Rough figures, taken from calculations and perturbed at random

Calculations on substitutional Si on the Hf site and one C atom in place of a host O atom side by side in polar orthorhombic HfO2 with approximate HSE06 yield a charge-conserving binding energy for C_O(+2) + Si_Hf(0) → C_O–Si_Hf(+2) of 3.07 eV.